At the ML-r2SCAN level, K3Mn2Sn2F12 [P4mm] shows a cohesive energy of 4.15 eV/atom.
According to ML-r²SCAN+rVV10, As4Se10 [Cc] has a cohesive energy of 2.80 eV/atom.
According to ML-r2SCAN, AgAl5La [P4/mmm] has a cohesive energy of 3.71 eV/atom.
According to ML-r2SCAN, CuF5In [I4/mcm] has a cohesive energy of 3.89 eV/atom.
According to ML-r2SCAN, AlIn2Ni2 [Immm] has a cohesive energy of 3.81 eV/atom.
At the ML-r2SCAN level, Ir6MnSc5 [P321] shows a cohesive energy of 6.51 eV/atom.
According to ML-r2SCAN, Ag5Nb9Ni2O22 [P-4] has a cohesive energy of 5.98 eV/atom.
According to ML-r²SCAN+rVV10, Ca2MgSe3 [Imm2] has a cohesive energy of 4.32 eV/atom.
According to ML-r2SCAN, Ge2Mg [P6/mmm] has a cohesive energy of 3.07 eV/atom.
According to ML-r2SCAN, AlNb8 [Fmmm] has a cohesive energy of 6.20 eV/atom.
At the ML-r2SCAN level, Al3Ir3La3Zn13 [P4/nmm] shows a cohesive energy of 3.31 eV/atom.
According to ML-r2SCAN, Al3Cl9F3Pt [P42/m] has a cohesive energy of 3.92 eV/atom.
At the ML-r2SCAN level, AuGe30Ni24PRh7Si [P1] shows a cohesive energy of 4.66 eV/atom.
At the ML-r2SCAN level, Ge2Hf2PdRh [I-4] shows a cohesive energy of 5.86 eV/atom.
At the ML-r2SCAN level, ScHfRuV [P4mm] shows a cohesive energy of 5.78 eV/atom.
At the ML-r2SCAN level, CuNTi3 [Pm-3m] shows a cohesive energy of 5.41 eV/atom.